The numbers that follow are not calculations or measurements: all are machine-learned estimates of what the specified method would give. Some random noise has been added.

Here the pair binding energy (neutral charge states, negative if unbound) for Bi occupying one Mo site paired with one Ti atom adsorbed on the sheet at nearest-neighbour distance in MoTe₂ monolayer is given by ML-estimated HSE06 as 2.5 eV.
Method: ML-estimated r²SCAN; property: interfacial segregation energy; structure: ZrRu on Ge(110) with the Sn-on-Ge substitution at the interface (remark: an idealized interface); value: about 0.0 eV.
Based on ML-estimated r²SCAN, the relaxed separation work for B-terminated Ta₂B(001) (CuAl2 structure) coated with Cd(0001), with 11.0 atoms/nm² of Cl at the boundary (remark: not checked against measurements) is estimated at about 0.46 J/m^2.
The relaxed work of separation (impurity left on the energetically preferred surface) obtained with ML-estimated r²SCAN+rVV10 for a layer of NiAl(110) on a substrate of Mo₂C(111) (ζ-Fe2N structure) with 11.2 atoms of N per square nanometre sandwiched between them (remark: this method has passed no lab check, and failed one on pairs that react) is 2.3 J/m^2.
ML-estimated HSE06 puts the cluster binding energy (isolated neutral vacancy and dopants minus the neutral cluster) for a complex of one vacancy and two Ga and one P on adjoining lattice sites in Si at about 4.3 eV.
The ML-estimated HSE06 data give the association energy (positive means attraction) for neutral pair from neutral constituents for the Pt-Al pair (Pt_Si–Al_i) in diamond cubic silicon as 2.47 eV.
Within the ML-estimated r²SCAN approximation, the dopant segregation energy (positive if the dopant prefers the semiconductor interior to every interface site) for the HfGe₂/Si(110) interface with substitutional Ge (remark: an idealized interface) takes the value about -0.1 eV.
We report the ML-estimated r²SCAN work of separation for a film of Cd(0001) on ZrO₂(101) (tetragonal zirconia structure) with 0.75 ML of N at the interface (remark: not checked against measurements) as 0.1 J/m^2.
Q: What is the ML-estimated HSE06 binding energy (positive if they attract) (between neutral defects) for interstitial Li next to interstitial Pd in zinc-blende InP (F-43m)? A: 1.0 eV.
Our ML-estimated HSE06 estimate of the E_b for neutral pair from neutral constituents (positive means attraction) for a nearest-neighbor Cl_O–Ni_i pair in anatase (titania) is about -0.5 eV.
Within ML-estimated HSE06, the pair binding energy (neutral pair from neutral constituents, isolated defects minus complex) for the Zr(Ge)–C(Ge) center in diamond-cubic germanium comes to about 1.4 eV.
The short answer is that the ML-estimated HSE06 Eb (positive means attraction) for neutral pair from neutral constituents for a Be-for-Ge substitution neighboring a Sr-for-Ge substitution (Be_Ge–Sr_Ge) in zinc-blende Si0.5Ge0.5 (F-43m, atomically ordered alloy) is 0.9 eV.
For the pair binding energy (energy cost of separating the pair) for neutral pair from neutral constituents of Ti on Ge's site next to interstitial Ti in diamond-cubic Ge (Fd-3m), ML-estimated HSE06 yields about 1.1 eV.
The predicted segregation energy (final minus initial energy as the dopant leaves the semiconductor interior for the best interface site) for Ge on the Si sublattice located at the Si(111)/Zr (hcp) boundary (remark: an idealized interface), using ML-estimated r²SCAN, is about -0.26 eV.
Density functional theory with ML-estimated HSE06 puts the interstitial binding energy (relative to the existing neutral cluster and a distant neutral interstitial, positive if bound) for a single Hf interstitial held at a dopant-vacancy complex of composition MgV in diamond cubic Si (Fd-3m, No. 227) at 2.8 eV.
